formula  space group  case  functional  remark  result
AlGaSe5Sr2  #36  La(Sr)  ML-r2SCAN+rVV10 with HSE06 band edges  further charges may be stable  transition level above valence band (+1/0) 2.26 eV
SnF3(100) on TiPtSn(110)  -  -  ML-r2SCAN+rVV10  this method failed a lab check  work of separation 1.36 J/m²
largely disordered LuNb in contact with amorphous HfSiO4  -  -  ML-r2SCAN  a learned potential made the glass; this method failed a lab check  effective work function 3.70 eV
AuCo4Y  #187  (10-10) slab  ML-RPBE  -  adsorption energy of N by RPBE -1.24 eV
AlBeLa3O7  #173  -  ML-r2SCAN+U  -  estimated band gap 4.38 eV
amorphous Si47Ca30Al23 oxynitride with 31% N  -  -  ML-r2SCAN+rVV10  a learned potential made the glass  formation energy -2.57 eV/atom
R-3m Bi2Se3(0001) on P212121 GeF2(100)  -  -  ML-r2SCAN+rVV10 with HSE06 band edges  -  valence offset (film less substrate) 1.18 eV
Au2Sn4Sr3  #12  -  ML-r2SCAN  -  shear modulus 24.7 GPa
LaBO3(101) on ScB12(100)  -  -  ML-r2SCAN+rVV10  this method failed a lab check  work of separation 1.51 J/m²
O9P2Ti2  #12  -  ML-r2SCAN  -  electron effective mass 6.4 m_e
KTa0.25Nb0.75O3/SrTiO3 on SrTiO3(001)  -  -  an ML model of a dielectric-dependent hybrid with spin–orbit coupling  this method failed a lab check  electron barrier from the first layer into the second 0.67 eV
lutetium(III) selenide  #12  Se(Lu)  ML-HSE06  further charges may be stable  transition level above valence band (0/-1) 0.94 eV
B2F6Te  #4  -  ML-optB86b-vdW  -  estimated band gap 1.38 eV
Pd8W7  #40  -  ML-r2SCAN  -  formation energy 0.02 eV/atom
Cr2Te3  Fddd  Cr migration by the vacancy mechanism, charge: 3, path: the easiest  ML-r2SCAN on a learned potential's paths  -  migration barrier 1.39 eV
amorphous tin indium germanium oxide (Sn0.47In0.42Ge0.11O1.79)  -  -  ML-r2SCAN+rVV10  a learned potential made the glass  density 6.51 g/cm³
GaO6SbTe  #163  -  ML-r2SCAN  -  shear modulus 86 GPa
Zn(0001) contact to CaCN2(01-12)  -  -  ML-r2SCAN+rVV10 with HSE06 band edges  this method failed a lab check  electron barrier 2.49 eV
Al2InP  #51  -  ML-r2SCAN  -  bulk modulus 63 GPa
As3GeSb4  #160  (01-12) slab  ML-r2SCAN  -  surface energy 0.31 J/m2
monolayer MoSe2 on HfN(100)  -  -  ML-r2SCAN+rVV10  -  unrelaxed work of separation 1.35 J/m²
Sb3Pd in contact with amorphous HfO2, with 7 interfacial O atoms per nm²  -  -  ML-r2SCAN  a learned potential made the glass; this method failed a lab check  effective work function 5.32 eV
amorphous Co-B-Hf alloy (25 at.% B and 14 at.% Hf, balance Co)  -  -  ML-r2SCAN  a learned potential made the glass  density 9.85 g/cm³
LaGaO3/CaHfO3 on BaZrO3(001)  -  -  an ML model of a dielectric-dependent hybrid with spin–orbit coupling  this method failed a lab check  hole barrier from the first layer into the second 0.50 eV